{"formula": "PtCuO3", "sg": "R-3", "case": "magnesium atom occupying a copper lattice site", "xc": "ML-r²SCAN with HSE06 band edges", "remark": "further charges may be stable", "transition level above valence band (+1/0) [eV]": 1.26}
{"formula": "Lu2WO6", "sg": "P2/c", "case": "Zr on Lu's site", "xc": "ML-r²SCAN with HSE06 band edges", "remark": "further charges may be stable", "transition level above valence band (+1/0) [eV]": 3.81}
{"formula": "VNaO2F2", "sg": "P21", "case": "carbon atom occupying an oxygen lattice site", "xc": "ML-HSE06", "remark": "further charges may be stable", "transition level above valence band (+1/0) [eV]": 3.00}
{"formula": "Sr2Si", "sg": "Pnma", "case": "palladium atom occupying a silicon lattice site", "xc": "ML-r²SCAN with HSE06 band edges", "remark": "further charges may be stable", "transition level above valence band (+1/0) [eV]": 0.48}
{"formula": "K3OCl", "sg": "Pm-3m", "case": "bromine atom occupying an oxygen lattice site", "xc": "ML-HSE06", "remark": "further charges may be stable", "transition level above valence band (+1/0) [eV]": 2.45}
{"formula": "SnPtMg2O6", "sg": "P21/c", "case": "antimony atom occupying a tin lattice site", "xc": "ML-HSE06", "remark": "further charges may be stable", "transition level above valence band (+1/0) [eV]": 2.51}
{"formula": "ZrCa6O8", "sg": "Fm-3m", "case": "nitrogen atom occupying an oxygen lattice site", "xc": "ML-r²SCAN with HSE06 band edges", "remark": "further charges may be stable", "transition level above valence band (+1/0) [eV]": 1.44}
{"formula": "La4Ra4Te6SeS3", "sg": "R3m", "case": "tellurium vacancy", "xc": "ML-r²SCAN+rVV10 with HSE06 band edges", "remark": "further charges may be stable", "transition level above valence band (+1/0) [eV]": 2.02}
{"formula": "Mg4ZrN4", "sg": "P-1", "case": "Ce on Zr's site", "xc": "ML-HSE06", "remark": "further charges may be stable", "transition level above valence band (+1/0) [eV]": 0.51}
{"formula": "TiO2", "sg": "P21/c", "case": "C on O's site", "xc": "ML-HSE06", "remark": "further charges may be stable", "transition level above valence band (+1/0) [eV]": 2.61}
{"formula": "Pb15NiS48", "sg": "P1", "case": "Pm on Ni's site", "xc": "ML-r²SCAN+rVV10 with HSE06 band edges", "remark": "further charges may be stable; 4f levels left out", "transition level above valence band (+1/0) [eV]": 0.79}
{"formula": "HfSrO3", "sg": "Pnma", "case": "scandium atom occupying a strontium lattice site", "xc": "ML-r²SCAN with HSE06 band edges", "remark": "further charges may be stable", "transition level above valence band (+1/0) [eV]": 5.29}
{"formula": "AgBa2Sb", "sg": "Fm-3m", "case": "tungsten atom occupying an antimony lattice site", "xc": "ML-HSE06", "remark": "further charges may be stable", "transition level above valence band (+1/0) [eV]": 0.18}
{"formula": "YSI", "sg": "P4/nmm", "case": "iodine-on-sulfur antisite", "xc": "ML-HSE06", "remark": "further charges may be stable", "transition level above valence band (+1/0) [eV]": 2.95}
{"formula": "MgKF3", "sg": "Pm-3m", "case": "aluminum atom occupying a magnesium lattice site", "xc": "ML-HSE06", "remark": "further charges may be stable", "transition level above valence band (+1/0) [eV]": 8.47}
{"formula": "BiGa12As11", "sg": "P3m1", "case": "arsenic vacancy", "xc": "ML-DD-RSH-CAM", "remark": "further charges may be stable", "transition level above valence band (+1/0) [eV]": 0.54}